Wherever a method is named below, the value is a machine-learned estimate of what it would give, not a calculation or measurement. Some random noise has been added.

ML-predicted r²SCAN+rVV10 predicts the interfacial work of separation for Ag(001)/MoB2(10-14) (rhombohedral MoB2 structure) with a sheet density of 8.6e14 fluorine atoms per cm² between film and substrate (remark: this method has passed no lab check, and failed one on pairs that react) to be 0.97 J/m².
Within ML-predicted DFT (r2SCAN), the energy of segregation (dopant at the optimal interface site minus dopant in the semiconductor) for interstitial aluminum at the interface of Si(111) with an overlayer of K (remark: an idealized interface) comes to -2.92 eV.
ML-predicted hybrid DFT (HSE06) predicts the binding energy (positive if they attract) (between neutral defects) for a complex of a N substitutional and a Ru substitutional in diamond cubic Si to be 1.9 eV.
The short answer is that the ML-predicted hybrid DFT (HSE06) E$_b$ (neutral pair from neutral constituents, positive if bound) for Al on Cd's site next to interstitial Zr in zinc-blende CdTe (F-43m) is about 0.3 eV.
Entry for aluminum in an interstitial position adjacent to substitutional sulfur in diamond cubic silicon (Fd-3m): ML-predicted hybrid DFT (HSE06) pairing energy (neutral pair from neutral constituents, energy released on pairing) = 1.8 eV.
The value we adopt for the ML-predicted hybrid DFT (HSE06) neutral-interstitial binding energy of interstitial vanadium bound to a monovacancy with three Bi substituted in its first shell in diamond cubic Si (Fd-3m) is 1.3 eV.
The ML-predicted DFT (r2SCAN) result for the bulk-to-interface segregation energy of the scandium interstitial placed at the Ti2Ga3-on-Si(001) interface (remark: an idealized interface) is about -1.9 eV.
ML-predicted DFT (r2SCAN) interfacial segregation energy (energy at the preferred interface site, taking the semiconductor interior as zero) for the Sc_i defect at the interface that Si(111) forms with Au (fcc) (remark: an idealized interface): -3.10 eV.
Entry for NiAl(110) in contact with K-terminated KMgF3(001) (cubic perovskite structure) across an interface containing 7.4 atoms of titanium per square nanometre (remark: not checked against measurements): ML-predicted DFT (r2SCAN) relaxed separation work = 0.7 J/m².
ML-predicted hybrid DFT (HSE06) predicts the binding energy (positive if they attract) (between neutral defects) for a vacancy–N defect pair (V_La–N_i) in hexagonal La2O3 to be 2.06 eV.
The relaxed interfacial work of separation for an interface holding 1.2e15 atoms/cm² of oxygen between Pb(001) and N-terminated Ti3AlN(001) (antiperovskite structure) (remark: this method has passed no lab check, and failed one on pairs that react), according to ML-predicted r²SCAN+rVV10, is 0.3 J/m².
The ML-predicted DFT (r2SCAN) result for the best-site segregation energy of the In_Si substitutional defect in the interfacial region of V3B2 (relaxed from COD 1510850)/Si(001) (remark: an idealized interface) is about -1.4 eV.
Estimated binding energy (positive if they attract) (between neutral defects) for the sulfur–chromium complex (S_{Ge}–Cr_{Ge}) in Ge (ML-predicted hybrid DFT (HSE06)): 2.1 eV.
Here the segregation energy per atom (most stable interface position minus a position inside the semiconductor) for the Mo_i defect in the interfacial region of Cr/Si(001) (remark: an idealized interface) is given by ML-predicted DFT (r2SCAN) as about -2.9 eV.
System: substitutional B adjacent to substitutional vanadium in diamond cubic Si; functional: ML-predicted hybrid DFT (HSE06); E_bind (positive means attraction) for neutral pair from neutral constituents: 1.7 eV.
Using ML-predicted DFT (r2SCAN), we find that the best-site segregation energy (interface minus semiconductor interior) for an interface between CaGe and Si(001) containing interstitial oxygen (remark: an idealized interface) is -1.97 eV.
Using ML-predicted hybrid DFT (HSE06), we find that the complex binding energy (energy released on pairing) for neutral defects for vanadium on Ge's site next to interstitial S in zinc-blende SiGe (F-43m, an ordered alloy) is 2.0 eV.
